Approximate values: calculated results with some random noise added.

In the approximate HSE description of Mo on In's site next to interstitial H in bixbyite In2O3 (Ia-3), the association energy for Mo_{In}••• + H_{i}• → (Mo_{In}–H_{i})•••• (energy released on pairing) is about -1.00 eV.
Approximate HSE predicts the association energy for EF at midgap (energy released on pairing) for Bi on Si's site next to Bi on Si's site in diamond cubic Si (Fd-3m) to be -0.33 eV.
The approximate r²SCAN ΔEm for migration in the (0 0 1) plane for vacancy-mediated Sc diffusion on the Ga sublattice in GaN (q = -3) is 2.3 eV.
The approximate r2SCAN+rVV10 with HSE06 band edges prediction for the conduction-band offset (MoSi2N4 minus MoTe2) of a bilayer with MoSi2N4 on top of MoTe2 is about -0.11 eV.
Going by approximate HSE, the association energy for Fermi level at the host's own trapped hole's level (energy released on pairing) for La on Ca's site next to interstitial H in CaF2 (Fm-3m) (remark: La_Ca–H_i(+2) is lower with its parts further apart) should be about -1.19 eV.
The association energy for EF at the VBM (energy released on pairing) that approximate HSE assigns to Mn on Ga's site next to P on N's site in wurtzite GaN (P63mc) is about 0.48 eV.
Evaluating the valence-band offset (Si0.5Ge0.5 minus Si0.375Ge0.625) for the Ge0.5Si0.5/Ge0.625Si0.375 interface, coherently strained to (110)-oriented Si0.5Ge0.5 with approximate HSE06 + SOC gives about -0.08 eV.
Checked the approximate r2SCAN+rVV10 with HSE06 band edges n-type Schottky barrier for monolayer WSe2 on TiN(110) (remark: this method failed a lab check: a barrier's change between two contacts, against spectra) and got about -0.1 eV.
If you need the valence-band offset (AlInAs2 minus ZnSnSb2) for P-4m2 AlInAs2 (001) [zincblende (100)] on an I-42d ZnSnSb2 (100) substrate, approximate r2SCAN+rVV10 with HSE06 band edges gives about -0.50 eV.
Applied to Hf(0001) on TiO2(110) (rutile structure), approximate r2SCAN+rVV10 with HSE06 band edges gives the n-type Schottky barrier as 0.2 eV.
